Surrogate-model predictions

- monoclinic hafnium dioxide, Fe_Hf–Lu_Hf pair: estimated HSE06 (remark: shallow levels aren't counted) (2-/3-) CTL above the VBM 3.66 eV
- monoclinic ordered Hf₀.₅Zr₀.₅O₂ in Pc, no. 7, Si_Zr–Oᵢ pair, long-range-ordered alloy: ML-predicted HSE06 binding energy E_b for (Si_Zr-Oᵢ)²⁻ formed from Si_Zr⁰ + Oᵢ²⁻ (positive means attraction) 0.88 eV
- zinc(II) selenide, Zrᵢ diffusion, q=+1: ML-estimated r²SCAN migration barrier 1.41 eV
- SiC in F-43m, N migration by the interstitial mechanism, 3C, charge +2: surrogate r²SCAN migration barrier 2.46 eV
- θ-aluminium oxide, Hf_Al–Beᵢ pair: estimated HSE06 (remark: shallow levels aren't counted) (+/0) CTL above the VBM 5.54 eV
- magnesia, Cuᵢ diffusion, q=0: ML-r²SCAN migration barrier 0.3 eV
- beta-gallia, Te_O–Hᵢ pair: estimated HSE06 binding energy E_b for (Te_O-Hᵢ)⁺ formed from Te_O⁰ + Hᵢ⁺ (positive means attraction) 0.13 eV
- hexagonal lanthanum(III) oxide in P-3m1, no. 164, Cu_La–P_O pair: ML-HSE06 binding energy E_b for (Cu_La-P_O)³⁻ formed from Cu_La²⁻ + P_O⁻ (positive means attraction) 1.02 eV
- antiferrodistortive strontium titanium oxide, Fe_Ti–Sc_Ti pair: ML-predicted HSE06 (remark: shallow levels aren't counted) (+/0) CTL above the VBM 0.46 eV
- C-type yttrium(III) oxide, Ga_Y–S_O pair: ML-HSE06 (remark: shallow levels aren't counted) (4+/2+) CTL above the VBM 1.24 eV
- gallium(III) nitride, Mo_Ga–Y_Ga pair: ML-estimated HSE06 (remark: shallow levels aren't counted) donor ionization energy (+/0) 0.68 eV
- GeO2 in P3121, Br migration by the interstitial mechanism, α-quartz, charge +3: estimated r²SCAN migration barrier 1.19 eV
- wurtzite ZnO in P63mc, Ag on Zn's site next to Ca on Zn's site: surrogate HSE06 binding energy E_b for (Ag_Zn-Ca_Zn)⁰ formed from Ag_Zn⁰ + Ca_Zn⁰ (positive means attraction) 0.1 eV
- germanium, Cl_Ge–Cᵢ pair: ML-HSE06 binding energy E_b for neutral defects (positive means attraction) 2.35 eV
- elemental silicon, Feᵢ–Mnᵢ pair: estimated HSE06 binding energy E_b for Fermi energy at mid-gap (positive means attraction) 0.46 eV
- 2H-MoS2 in P63/mmc, Al on Mo's site next to Nb on Mo's site: ML-predicted HSE06 binding energy E_b for neutral defects (positive means attraction) -0.09 eV
- InGaAs2 in P-4m2, Ti migration by the interstitial mechanism, ordered zinc-blende, charge 0: estimated HSE06 migration barrier 0.89 eV
- rutile stannic oxide in P4₂/mnm, no. 136, Moᵢ diffusion, q=+1: ML-estimated r²SCAN migration barrier 1.02 eV
- indium(III) phosphide, Al_In–Te_P pair: ML-predicted HSE06 binding energy E_b for neutral defects (positive means attraction) 0.03 eV
- aluminium nitride, Na_Al–S_N pair: estimated HSE06 binding energy E_b for (Na_Al-S_N)⁺ formed from Na_Al⁰ + S_N⁺ (positive means attraction) 0.79 eV
- Si2N2O in Cmc21, Al on Si's site next to Hf on Si's site: surrogate HSE06 binding energy E_b for (Al_Si-Hf_Si)⁰ formed from Al_Si⁰ + Hf_Si⁰ (positive means attraction) 0.24 eV
- zinc-blende ZnS in F-43m, I on S's site next to interstitial Cl: ML-estimated HSE06 (remark: shallow levels aren't counted) (2+/0) CTL above the VBM 0.59 eV
- zinc-blende SiGe in F-43m, Sb on Si's site next to interstitial Na, an ordered alloy: ML-HSE06 binding energy E_b for neutral defects (positive means attraction) 0.1 eV
- 2H-WS2 in P63/mmc, Nb on W's site next to interstitial Ni: surrogate HSE06 binding energy E_b for neutral defects (positive means attraction) 1.25 eV
- monoclinic zirconium oxide, Nb_Zr–P_Zr pair: ML-estimated HSE06 (remark: shallow levels aren't counted) (2+/+) CTL above the VBM 3.88 eV
- α-SnO in P4/nmm, Al on Sn's site next to Sc on Sn's site: surrogate HSE06 (remark: shallow levels aren't counted) (2+/0) CTL above the VBM 0.04 eV
- β-Si3N4 in P63/m, Al on Si's site next to La on Si's site: ML-HSE06 (remark: shallow levels aren't counted) (+/0) CTL above the VBM 0.35 eV
- cubic carbon in Fd-3m, no. 227, O_C–Fᵢ pair: surrogate HSE06 binding energy E_b for (O_C-Fᵢ)⁰ formed from O_C⁺ + Fᵢ⁻ (positive means attraction) 3.76 eV
- low quartz (silicon dioxide), Mg_Si–Beᵢ pair: ML-HSE06 (remark: shallow levels aren't counted) (2+/+) CTL above the VBM 0.41 eV
- monoclinic indium gallium zinc oxide in P2/m, no. 10, Cd_In–Vac_In pair, long-range-ordered alloy: ML-HSE06 binding energy E_b for neutral defects (positive means attraction) 0.83 eV
- In2O3 in Ia-3, Cl migration by the interstitial mechanism, bixbyite, charge +3: ML-estimated HSE06 migration barrier 1.76 eV
- Y3Al5O12 in Ia-3d, Ru migration by the interstitial mechanism, garnet, charge +4: estimated HSE06 migration barrier 1.52 eV